Surrogate-model predictions

| Formula | Theory | Remark | Work of separation [J/m²] |
|---|---|---|---|
| dititanium carbide (100) [Fd-3m]/osmium(10-10) [P6<sub>3</sub>/mmc] interface | ML-r2SCAN+rVV10 | - | 4.7 |
| dicobalt boride (101) [I4/mcm]/sodium fluoride (100) [Fm-3m] interface | ML-r2SCAN+rVV10 | this method failed a lab check: work of separation | 0.8 |
| V<sub>2</sub>B<sub>3</sub>(010) [Cmcm]/trititanium aluminide (0001) [P6<sub>3</sub>/mmc] interface | ML-r2SCAN+rVV10 | - | 4.8 |
| Ti<sub>6</sub>Ge<sub>5</sub>(110) [Ibam]/cadmium sulfide (11-20) [P6<sub>3</sub>mc] interface | ML-r2SCAN+rVV10 | this method failed a lab check: work of separation | 1.8 |
| Pd-terminated PdCoO<sub>2</sub>(0001) (delafossite structure) with an antimony(0001) overlayer | ML-r2SCAN+rVV10 | this method has passed no lab check, and failed one on pairs that react | 2.6 |
| C2/m TaTe2(20-1) on P-3m1 PdTe2(0001) | ML-r2SCAN+rVV10 | - | 0.4 |
| Pd(001) on Bi2O3(−101) (bismite structure) | ML-r2SCAN+rVV10 | this method failed a lab check: a work of adhesion's change between two substrates | 1.2 |
| PdHg(101) [P4/mmm]/hafnium disilicide (001) [Cmcm] interface | ML-r2SCAN+rVV10 | - | 2.4 |